crystal, space group, method, remark, result
PdIrP, "P6₃mc, #186", ML-DFT (PBEsol), -, shear modulus 60 GPa
glassy Al₁₀B₃₁Se₅₉, -, ML-r2SCAN+rVV10, a learned potential made the glass, mass density 3.58 g cm⁻³